# Machine-learning estimates for known or invented materials (not first-principles results)

Within ML-r²SCAN, the (20-1) surface of Mg3ReGeSi (space group P21/c) is found to have a surface energy σ of 1.07 J/m2.

Within ML-r²SCAN, the (105) surface plane of zirconium niobium nitride ZrNb₁₂N (space group I4/mmm, No. 139) is found to have a surface energy σ of 2.26 J/m2.

Within ML-r²SCAN, the (101̄) surface plane of lithium zirconium nitride Li₂Zr₅N₇ (space group C2/m, No. 12) is found to have a surface energy σ of 1.27 J/m2.

Within ML-r²SCAN, the (0001) surface plane of tantalum tungsten nitride Ta₄W₃N₈ (space group P6₃/mmc, No. 194) is found to have a surface energy σ of 1.67 J/m2.

Within ML-r²SCAN, the (11-20) surface of Be2Sn3GeO10 (space group R3m) is found to have a surface energy σ of 1.29 J/m2.

Within ML-GGA-PBEsol, the Gd₂CH(101̄7) surface (space group R3̄m, No. 166) is found to have a surface energy σ of 0.95 J/m2.

The (101) surface plane of bismuth indium telluride Bi₂In₄Te₉ (space group P2₁/m, No. 11) was studied in ML-r2SCAN+rVV10, where its surface energy σ equals 0.32 J/m2.

The (010) surface plane of tantalum niobium boride TaNbB (space group Cmcm, No. 63) was studied in ML-GGA-PBEsol, where its surface energy σ equals 3.31 J/m2.

Within ML-r²SCAN, the (001) surface of CsLi2(OH)3 (space group Cmcm) is found to have a surface energy σ of 0.21 J/m2.

Within ML-r²SCAN, the LiCrSb₄O₈(100) surface (space group P4̄b2, No. 117) is found to have a surface energy σ of 0.49 J/m2.

Within ML-r²SCAN, the (101̄0) surface plane of nickel tin telluride Ni₂SnTe (space group P6̄m2, No. 187) is found to have a surface energy σ of 0.87 J/m2.

Within ML-r²SCAN, the AlBrO₄(102) surface (space group Pnma, No. 62) is found to have a surface energy σ of 0.45 J/m2.

The (011̄2) surface plane of barium copper tin selenide BaCu₂SnSe₄ (space group P3₁21, No. 152) was studied in ML-r2SCAN+rVV10, where its surface energy σ equals 0.56 J/m2.

Within ML-r²SCAN, the (111) surface plane of Ta₃WIr₄ intermetallic (space group Pmmm, No. 47) is found to have a surface energy σ of 2.93 J/m2.

the Nb₆CMn(110) surface (space group I4/mmm, No. 139) was studied in ML-r²SCAN, where its surface energy σ equals 2.32 J/m2.

The (0001) surface plane of gadolinium yttrium copper oxide GdYCu₂O₄ (space group P3̄m1, No. 164) was studied in ML-r2SCAN+D4, where its surface energy σ equals 1.21 J/m2.

The (112̄0) surface plane of lithium silver cadmium sulfide LiAgCd₂S₃ (space group P6₃/mmc, No. 194) was studied in ML-r2SCAN+rVV10, where its surface energy σ equals 0.51 J/m2.

The (101) surface plane of Zr₈Cu₃Ag intermetallic (space group P4/mmm, No. 123) was studied in ML-r²SCAN, where its surface energy σ equals 1.91 J/m2.

The (001) surface plane of barium strontium gold oxide BaSr₄Au₂O₈ (space group I4/mmm, No. 139) was studied in ML-r²SCAN, where its surface energy σ equals 0.89 J/m2.

the SbSe₂(203̄) surface (space group C2, No. 5) was studied in ML-r2SCAN+rVV10, where its surface energy σ equals 0.30 J/m2.

Within ML-r²SCAN, the (001) surface plane of scandium titanium nitride Sc₈Ti₇N₁₄ (space group C2/m, No. 12) is found to have a surface energy σ of 2.16 J/m2.

Within ML-r²SCAN, the (01-13) surface of MnTiSe4 (space group P-3m1) is found to have a surface energy σ of 0.29 J/m2.

The (114) surface plane of PtNi₂In₆ intermetallic (space group Immm, No. 71) was studied in ML-r²SCAN, where its surface energy σ equals 0.96 J/m2.

The (310) surface of LaZn4Te12 (space group Im-3) was studied in ML-r²SCAN, where its surface energy σ equals 0.22 J/m2.